These calculated values have been blurred a little, so none is exact.

The approximate HSE metastable (-1/-2) CTL above the VBM for the complex formed by Y at the Hf position and Si at the Hf position in ferroelectric orthorhombic hafnium oxide is about 5.7 eV.
The approximate HSE value of the metastable (-2/-3) CTL above the VBM for the complex formed by a N interstitial and Y at the Al position in aluminum nitride is 3.8 eV.
Density functional theory with approximate r²SCAN puts the metastable (-1/-2) CTL above the VBM for the complex formed by interstitial F and B at the Ge position in zinc blende Si$_{0.5}$Ge$_{0.5}$ (F$\bar{4}$3m, an ordered alloy) (remark: B_Ge–F_i can rearrange into a lower defect) at 0.13 eV.
Density functional theory with approximate r²SCAN puts the metastable (-3/-4) CTL above the VBM for the complex formed by a Si monovacancy and Ti at the Si position in β-silicon nitride (remark: Ti_Si–v_Si(-4) may not be converged; Ti_Si–v_Si can rearrange into a lower defect) at about 2.37 eV.
Evaluating the metastable (-1/-2) CTL above the VBM for Mg on Hf's site next to Ti on Hf's site in HfZrO4 (Pc, an ordered alloy) with approximate r²SCAN gives 0.3 eV.
Evaluating the metastable (+1/0) CTL above the VBM for Ta on Hf's site next to interstitial H in HfO2 (Pca21) with approximate HSE gives about 2.7 eV.
With the approximate HSE functional, the metastable (+5/+4) CTL above the VBM for the complex formed by an O monovacancy and N at the O position in magnesium oxide (remark: N_O–v_O(+5) may not be converged) works out to about 0.1 eV.
For the complex formed by Y at the Zr position and Ga at the Hf position in monoclinic ordered Hf$_{0.5}$Zr$_{0.5}$O$_2$ (Pc, an ordered alloy), the approximate r²SCAN metastable (0/-1) CTL above the VBM is about 0.4 eV.
Our approximate HSE estimate of the metastable (-1/-2) CTL above the VBM for the complex formed by Si at the Y position and Ge at the Y position in cubic yttrium oxide is 4.55 eV.
Our approximate r²SCAN estimate of the metastable (+2/+1) CTL above the VBM for Si on Sc's site next to Si on Sc's site in cubic Sc2O3 (Ia-3) is about 3.78 eV.
With exchange and correlation described by approximate r²SCAN, the metastable (-2/-3) CTL above the VBM for N on O's site next to Sr on Hf's site in HfZrO4 (Pc, an ordered alloy) is about 2.3 eV.
